Properties predicted by machine learning for real and hypothetical materials:

With ML-HSE06, we obtain for palladium dioxide (PdO2) [Fm-3m, No. 225] a high-frequency relative permittivity of 8.4.
With ML-HSE06, we obtain for ZrTl8Ge3F24 [Pmn21] a high-frequency relative permittivity of 2.69.
With ML-HSE06, we obtain for ZnSnWO6 [Pbcn, No. 60] a high-frequency relative permittivity of 4.47.
With ML-r2SCAN, we obtain for K2AlFeO4 [I-4, No. 82] a high-frequency relative permittivity of 3.11.
Calculations on SrMnO2 [Cmc21] with ML-HSE06 yield a high-frequency relative permittivity of 3.76.
Calculations on K2SnSe3 [C2/c] with ML-r2SCAN yield a high-frequency relative permittivity of 4.59.
Calculations on Li7CaSe2O10 [P-1, No. 2] with ML-r2SCAN yield an optical dielectric constant calculated with r2SCAN of 3.05.
With ML-r2SCAN, we obtain for SrPdTeO6 [P-31c] a high-frequency relative permittivity of 4.44.
Calculations on IrTiO4 [C2/m, No. 12] with ML-r²SCANh yield a high-frequency relative permittivity of 8.4.
With ML-r²SCAN+U and HSE06, we obtain for Ba4AlTl3Cr4S16 [C2, No. 5] a high-frequency relative permittivity of 6.09.
Calculations on Al2CuZn2P3 [P-1, No. 2] with ML-HSE06 yield a high-frequency relative permittivity of 11.8.
Calculations on Nb2O3(SO4)2 [P-62c] with ML-HSE06 yield a high-frequency relative permittivity of 3.34.
Calculations on MnGa2SSe3 [P1] with ML-r²SCAN+rVV10 and PBEsol+U yield a high-frequency relative permittivity of 6.90.
Calculations on Mg2O(CN2) [P-4m2] with ML-HSE06 yield a high-frequency relative permittivity of 2.88.
Calculations on Y3CoO7 [C2221] with ML-HSE06 yield a high-frequency relative permittivity of 5.93.
With ML-r2SCAN, we obtain for C18H28Br2 [P-1, No. 2] an optical dielectric constant calculated with r2SCAN of 2.72.
With ML-PBE0, we obtain for BiHf2SbO8 [Immm] a high-frequency relative permittivity of 4.44.
With ML-r2SCAN, we obtain for KZn(CO3)F [P-6c2, No. 188] a high-frequency relative permittivity of 2.45.
Calculations on CaBeSb4PF15 [P-1] with ML-HSE06 yield a high-frequency relative permittivity of 2.59.
Calculations on spinel cobalt rhodite with ML-r2SCAN yield an optical dielectric constant calculated with r2SCAN of 7.84.
With ML-HSE06, we obtain for IrSi3As2 [P1, No. 1] a high-frequency relative permittivity of 15.1.
With ML-r2SCAN, we obtain for ordered Be2Sn0.5Ge1.5C3 [I-4m2, No. 119] a high-frequency relative permittivity of 7.73.
Calculations on STO (SrTiO3) [Pm-3m, No. 221] with ML-r²SCANh yield a high-frequency relative permittivity of 5.27.
Calculations on Ca8O13 [Cmcm] with ML-HSE06, on the structure from r²SCANh yield a high-frequency dielectric constant (HSE06) of 3.07.
Calculations on C6H6NO6P [P21, No. 4] with ML-r²SCAN and r²SCAN+rVV10 yield a high-frequency relative permittivity of 2.74.
With ML-HSE06, we obtain for Ba3Ta6Ti4O26 [P-62m] a high-frequency relative permittivity of 4.61.
With ML-HSE06, we obtain for BaMo2Se3(PSe4)(P2Se7) [Cc, No. 9] a high-frequency relative permittivity of 6.61.
Calculations on LiGa(CN2)2 [Pbcn, No. 60] with ML-HSE06 yield a high-frequency relative permittivity of 3.70.
With ML-HSE06, we obtain for CaLaV2O6 [Pm, No. 6] a high-frequency relative permittivity of 6.52.
Calculations on Bi2HgS4 [C2/m] with ML-r2SCAN yield an optical dielectric constant calculated with r2SCAN of 9.8.
Calculations on TiGaSi2Bi4O13 [I-42d, No. 122] with ML-HSE06 yield a high-frequency relative permittivity of 4.50.
With ML-r2SCAN, we obtain for AlFe3Se2O12 [Ibam] an optical dielectric constant calculated with r2SCAN of 4.12.